ML estimates (not calculations)

Task: estimate the ML-r2SCAN+rVV10 with HSE06 band edges result for SrSiO₃(101̄) (C2/c) covered by CdTe(110) (F4̄3m).
Answer: valence offset (film less substrate) 3.12 eV

Q: What does ML-r2SCAN+rVV10 with HSE06 band edges give for CaMg₂Sb₂(0001) (P3̄m1) covered by Al₂O₃(100) (C2/m)?
A: The valence offset (film less substrate) is -4.71 eV.

Task: estimate the ML-r2SCAN+rVV10 with HSE06 band edges result for Gd₂O₃(110) (Ia3̄) covered by MoSe₂(0001) (P6₃/mmc) (remark: 4f levels left out).
Answer: valence offset (film less substrate) 0.73 eV

Task: estimate the ML-r2SCAN+rVV10 with HSE06 band edges result for I4/mmm Ba2SnO4(001) on Pna21 ZnGeN2(010).
Answer: valence offset (film less substrate) -1.56 eV

Q: What does ML-r2SCAN+rVV10 with HSE06 band edges give for InGaO₃(0001) (P6₃/mmc) covered by BiVO₄(010) (Pbcn)?
A: The valence offset (film less substrate) is 0.20 eV.

Task: estimate the ML-r2SCAN+rVV10 with HSE06 band edges result for CaZrO₃(100) (Pnma) covered by MgI₂(011̄1) (P3̄m1).
Answer: valence offset (film less substrate) 1.53 eV

Q: What does ML-r2SCAN+rVV10 with HSE06 band edges give for SrF₂(110) (Fm3̄m) covered by FeAs₂(101) (Pnnm)?
A: The valence offset (film less substrate) is 4.66 eV.

Q: What does ML-r2SCAN+rVV10 with HSE06 band edges give for Ge(110) (Fd3̄m) covered by IrP₃(110) (Im3̄)?
A: The valence offset (film less substrate) is 0.45 eV.

Task: estimate the ML-r2SCAN+rVV10 with HSE06 band edges result for C2/c SrSiO3(10-1) on I-42m Zr3GeO8(101).
Answer: valence offset (film less substrate) -0.65 eV

Q: What does ML-r2SCAN+rVV10 with HSE06 band edges give for BaMg₂Bi₂(0001) (P3̄m1) covered by Rb₂Se(111) (Fm3̄m)?
A: The valence offset (film less substrate) is -2.10 eV.

Q: What does ML-r2SCAN+rVV10 with HSE06 band edges give for Immm Sr2PdO3(001) on P21/m PbTi3O7(100)?
A: The valence offset (film less substrate) is 0.86 eV.

Task: estimate the ML-r2SCAN+rVV10 with HSE06 band edges result for Sr₃Sn₂O₇(100) (Cmcm) covered by SmSF(001) (P4/nmm) (remark: 4f levels left out).
Answer: valence offset (film less substrate) 0.21 eV

Q: What does ML-r2SCAN+rVV10 with HSE06 band edges give for P-42m AgIn5Se8(001) on Fm-3m Na2S(111), fit 2?
A: The valence offset (film less substrate) is -0.44 eV.

Q: What does ML-r2SCAN+rVV10 with HSE06 band edges give for CuRhO₂(011̄2) (R3̄m) covered by AgInS₂(101) (I4̄2d)?
A: The valence offset (film less substrate) is 0.08 eV.

Q: What does ML-r2SCAN+rVV10 with HSE06 band edges give for BN(110) (F4̄3m) covered by CoF₂(100) (P4₂/mnm)?
A: The valence offset (film less substrate) is -0.70 eV.

Q: What does ML-r2SCAN+rVV10 with HSE06 band edges give for Zn₂SiO₄(213̄1) (R3̄) covered by BaWO₄(101) (I4₁/a)?
A: The valence offset (film less substrate) is -0.61 eV.

Task: estimate the ML-r2SCAN+rVV10 with HSE06 band edges result for YF₃(010) (Pnma) covered by Cd₂GeAs₄(001) (Pnma).
Answer: valence offset (film less substrate) 5.86 eV

Task: estimate the ML-r2SCAN+rVV10 with HSE06 band edges result for GdVO₄(100) (I4₁/amd) covered by MoTe₂(0001) (P6₃/mmc) (remark: 4f levels left out).
Answer: valence offset (film less substrate) 3.27 eV

Task: estimate the ML-r2SCAN+rVV10 with HSE06 band edges result for Al₂O₃(011̄2) (R3̄c) covered by BaZnO₂(011̄2) (P3₁21), lattice match 3.
Answer: valence offset (film less substrate) 1.12 eV

Q: What does ML-r2SCAN+rVV10 with HSE06 band edges give for P63mc GaN(10-10) on C2/c BiVO4(010)?
A: The valence offset (film less substrate) is 0.85 eV.

Task: estimate the ML-r2SCAN+rVV10 with HSE06 band edges result for I41/a BaMoO4(001) on R-3c InBO3(10-14).
Answer: valence offset (film less substrate) -0.58 eV

Task: estimate the ML-r2SCAN+rVV10 with HSE06 band edges result for AcOCl(001) (P4/nmm) covered by Na₃OCl(100) (Pm3̄m).
Answer: valence offset (film less substrate) 1.29 eV

Q: What does ML-r2SCAN+rVV10 with HSE06 band edges give for P-3m1 La2O2S(0001) on Pmc21 ScAlN2(100) [wurtzite (11-20)]?
A: The valence offset (film less substrate) is -0.99 eV.

Task: estimate the ML-r2SCAN+rVV10 with HSE06 band edges result for P-3m1 Rb2PtC2(10-10) on Pnnm RuP2(010).
Answer: valence offset (film less substrate) 1.13 eV